Formula & Space group & Case & Functional & Remark & Result \\
\hline
orthorhombic calcium lanthanum arsenide (CaLa$_4$As$_5$) & No. 71 & (011) surface & ML-r2SCAN+rVV10 & - & work function Φ 3.81 eV \\
tetragonal Sr-Ca-Hg compound Sr$_3$Ca$_2$Hg & No. 127 & - & ML-DFT-r2SCAN & - & estimated band gap 0.00 eV \\
triclinic B$_4$UTa$_{10}$TcO$_{36}$ & No. 2 & - & ML-DFT-r2SCAN & - & modulus of rigidity (G) 95 GPa \\
1L α-In$_2$Se$_3$ (tetrahedral In down) in contact with Pb(100) & - & - & ML-r2SCAN+rVV10 with HSE06 band edges & this method failed a lab check & electron Schottky barrier 0.16 eV \\
CaGaIO6 & P-31c & Zr on Ga's site & ML-DFT-HSE06 & further charges may be stable & (+1/0) charge transition level above the VBM 3.75 eV \\
Cr(110) in contact with SrO(001) & - & - & ML-r2SCAN+rVV10 & this method failed a lab check & work of separation 1.08 J/m^2 \\
NbAl on amorphous Al2O3 & - & - & ML-DFT-r2SCAN & a learned potential made the glass; this method failed a lab check & gate electrode EWF 3.85 eV \\
Re(0001) in contact with LiYF$_4$(101) & - & - & ML-r2SCAN+rVV10 & this method failed a lab check & work of separation 0.54 J/m^2 \\